Si$_{0.8}$Ti$_{0.2}$O$_{1.31}$N$_{0.46}$ glass / ML-r²SCAN with HSE06's shift (remark: a learned potential made the glass; this method failed a lab check) / predicted Tauc gap 3.78 eV
S$_{45}$Te$_{34}$In$_{21}$ glass / ML-r²SCAN with HSE06's shift (remark: a learned potential made the glass; this method failed a lab check) / predicted Tauc gap 0.83 eV
amorphous Zn53In20Li19W8 oxide / ML-r²SCAN with HSE06's shift (remark: a learned potential made the glass; this method failed a lab check) / predicted Tauc gap 2.89 eV
La$_{0.81}$Ca$_{0.19}$O$_{1.2}$N$_{0.13}$ glass / ML-r²SCAN with HSE06's shift (remark: a learned potential made the glass; this method failed a lab check) / predicted Tauc gap 3.20 eV
Se$_{52}$La$_{37}$Sb$_{11}$ glass / ML-r²SCAN with HSE06's shift (remark: a learned potential made the glass; this method failed a lab check) / predicted Tauc gap 1.96 eV
amorphous Si56Al35Mg9 oxide / ML-r²SCAN with HSE06's shift (remark: a learned potential made the glass; this method failed a lab check) / predicted Tauc gap 6.34 eV
SiO$_{2}$–Sc$_{2}$O$_{3}$ glass (84.4 mol% SiO$_{2}$, 15.6 mol% Sc$_{2}$O$_{3}$) / ML-r²SCAN with HSE06's shift (remark: a learned potential made the glass; this method failed a lab check) / predicted Tauc gap 6.22 eV
Bi$_{51}$Se$_{39}$As$_{10}$ glass / ML-r²SCAN with HSE06's shift (remark: a learned potential made the glass; this method failed a lab check) / predicted Tauc gap 0.87 eV
amorphous W50Si33Mo17 oxide / ML-r²SCAN with HSE06's shift (remark: a learned potential made the glass; this method failed a lab check) / predicted Tauc gap 4.09 eV
amorphous Ca57Cu32La11 oxide / ML-r²SCAN with HSE06's shift (remark: a learned potential made the glass; this method failed a lab check) / predicted Tauc gap 3.80 eV
amorphous Si33In29Ca24K14 oxide / ML-r²SCAN with HSE06's shift (remark: a learned potential made the glass; this method failed a lab check) / predicted Tauc gap 3.87 eV
TiO$_{2}$–La$_{2}$O$_{3}$ glass (71.8 mol% TiO$_{2}$, 28.2 mol% La$_{2}$O$_{3}$) / ML-r²SCAN with HSE06's shift (remark: a learned potential made the glass; this method failed a lab check) / predicted Tauc gap 4.45 eV
Ag$_{35}$Si$_{27}$Se$_{22}$Te$_{16}$ glass / ML-r²SCAN with HSE06's shift (remark: a learned potential made the glass; this method failed a lab check) / predicted Tauc gap 0.94 eV
Mg$_{0.47}$Si$_{0.43}$Ba$_{0.1}$O$_{0.69}$N$_{0.5}$ glass / ML-r²SCAN with HSE06's shift (remark: a learned potential made the glass; this method failed a lab check) / predicted Tauc gap 4.37 eV
La$_{2}$O$_{3}$-Y$_{2}$O$_{3}$-Al$_{2}$O$_{3}$ glass (molar ratio 67:18:15) / ML-r²SCAN with HSE06's shift (remark: a learned potential made the glass; this method failed a lab check) / predicted Tauc gap 5.15 eV
Te$_{41}$Se$_{41}$Sb$_{10}$Sn$_{8}$ glass / ML-r²SCAN with HSE06's shift (remark: a learned potential made the glass; this method failed a lab check) / predicted Tauc gap 0.72 eV